Surrogate-model predictions for known or invented materials (not first-principles results)

| Crystal | Space group | Functional | Bulk modulus [GPa] |
|---|---|---|---|
| Sc12Al12O35 | Pm | ML-DFT (r2SCAN) | 206 |